Y3Co2Al4 [P-1] by ML-r2SCAN meta-GGA => hydrostatic bulk modulus 83 GPa
CaMn2As2 [P-3m1] by ML-r2SCAN meta-GGA => hydrostatic bulk modulus 59 GPa